Ca3Mg3VO7 (space group Immm) | ML-r²SCAN+U | distance to the next conduction band of its spin: 0.64 eV
Bi2CoTiO6 (space group Pm) | ML-r²SCAN+U | distance to the next conduction band of its spin: 0.62 eV
SrMg7Mn6Ti2O24 (space group #38) | ML-r²SCAN+U | distance to the next conduction band of its spin: 0.04 eV
C12H8CoN4 (space group #15) | ML-r²SCAN+rVV10 | distance to the next conduction band of its spin: 0.01 eV
Cs2UNpS6 (space group P21/c) | ML-r²SCAN+rVV10 | distance to the next conduction band of its spin: 0.01 eV
Cs2Ce2PaS6 (space group #12) | ML-r²SCAN+rVV10 | distance to the next conduction band of its spin: 0.02 eV
Ag16Cu8P8PoS31 (space group P1) | ML-DFT-r2SCAN | distance to the next conduction band of its spin: 0.13 eV
Ce2SeCl2F2 (space group R-3m) | ML-r²SCAN+rVV10 | distance to the next conduction band of its spin: 0.01 eV
Mn2Ag2UO5 (space group #12) | ML-r²SCAN+rVV10 | distance to the next conduction band of its spin: 0.41 eV
V10OF19 (space group #38) | ML-r²SCAN+U | distance to the next conduction band of its spin: 0.44 eV
TlSn2VF8 (space group #2) | ML-r²SCAN+U+rVV10 | distance to the next conduction band of its spin: 0.96 eV
C6H16Cu2Hf2O12 (space group P-1) | ML-r²SCAN+rVV10 | distance to the next conduction band of its spin: 0.08 eV
Ac4ScCuOs2O16 (space group P-1) | ML-r²SCAN+U | distance to the next conduction band of its spin: 0.06 eV
ZnNi2AsO6 (space group R3) | ML-r²SCAN+U | distance to the next conduction band of its spin: 1.41 eV
Rb4CuSe2Br3Cl10 (space group R-3m) | ML-r²SCAN+rVV10 | distance to the next conduction band of its spin: 0.30 eV
C7H10CoN2O11 (space group #2) | ML-r²SCAN+U | distance to the next conduction band of its spin: 0.10 eV
Rb2CaPu3O12 (space group R-3m) | ML-DFT-r2SCAN | distance to the next conduction band of its spin: 0.04 eV
Mg4Fe4PdPt3O16 (space group #3) | ML-r²SCAN+U | distance to the next conduction band of its spin: 0.03 eV
HgIrF6 (space group #149) | ML-DFT-r2SCAN | distance to the next conduction band of its spin: 1.75 eV
Cs2LiGdCl6 elpasolite | ML-r²SCAN+rVV10 | distance to the next conduction band of its spin: 0.02 eV
B2CoMnO6 (space group P21/c) | ML-r²SCAN+U | distance to the next conduction band of its spin: 0.01 eV
MnGa2I2Br6 (space group C2/m) | ML-r²SCAN+U+rVV10 | distance to the next conduction band of its spin: 0.35 eV
Ca2GeMnO6 (space group #12) | ML-r²SCAN+U | distance to the next conduction band of its spin: 0.63 eV
C16H6AuCuF10N2 (space group #1) | ML-r²SCAN+rVV10 | distance to the next conduction band of its spin: 0.41 eV
cesium nickel tribromide (space group #194) | ML-r²SCAN+U+rVV10 | distance to the next conduction band of its spin: 0.00 eV
chromium niobate (space group #109) | ML-r²SCAN+U | distance to the next conduction band of its spin: 0.04 eV
Be3CuSb2O9 (space group #12) | ML-DFT-r2SCAN | distance to the next conduction band of its spin: 0.54 eV
KMnO2 (space group #12) | ML-r²SCAN+U | distance to the next conduction band of its spin: 0.78 eV
Y3ReO7 (space group C2221) | ML-DFT-r2SCAN | distance to the next conduction band of its spin: 0.21 eV
Co2V3O8 (space group #186) | ML-r²SCAN+U | distance to the next conduction band of its spin: 0.01 eV
CaMgCuO(PO4)2 (space group #62) | ML-r²SCAN+U | distance to the next conduction band of its spin: 0.00 eV
RbFe(AcO3)2 (space group Pm) | ML-DFT-r2SCAN | distance to the next conduction band of its spin: 0.14 eV